1. Li5AlS4 (P21/m, #11): ML-r2SCAN+rVV10 average lattice thermal conductivity κL at 300 K without isotope scattering (Boltzmann transport equation, r2SCAN) 1.9 W/(m K)
2. La2Se(CN2)2 (C2/c, #15), at 300 kelvin: ML-r²SCAN lattice thermal conductivity κl in the absence of isotopic disorder 2.7 W/(m K)
3. MgBeSi2As4 (I-4, #82): ML-r2SCAN+rVV10 average lattice thermal conductivity κL at 300 K without isotope scattering (Boltzmann transport equation, r2SCAN) 33 W/(m K)
4. Sr2SiSe4 (Ama2, #40), at 300 kelvin: ML-r2SCAN+rVV10 lattice thermal conductivity κl in the absence of isotopic disorder 0.6 W/(m K)